Properties predicted by machine learning for real and hypothetical materials:

With ML-DFT (r2SCAN), we obtain for melt-quenched amorphous Al$_{19.9}$Ca$_{15.1}$Si$_{9.3}$O$_{40.1}$N$_{15.6}$ (remark: a learned potential made the glass) a static dielectric constant of 10.3.
With ML-r2SCAN, quasi-harmonic to first order, we obtain for tetragonal U$_{2}$CoC$_{2}$ (I4/mmm) an α$_{V}$/3 at 300 K (r2SCAN) of 6.4 10⁻⁶/K.
With ML-r2SCAN with HSE06 band edges, we obtain for the TaNi$_{3}$/GaAs(100) metal-semiconductor junction (remark: this method failed a lab check) an E$_{c}$ − E$_{F}$ at the interface of 0.67 eV.
Calculations on In0.3125Al0.6875N/Al0.0625Ga0.9375N on GaN(0001) with ML-HSE06 + SOC (remark: this method failed a lab check) yield a ΔE$_{v}$ (In$_{0.3125}$Al$_{0.6875}$N relative to Al$_{0.0625}$Ga$_{0.9375}$N) of 0.05 eV.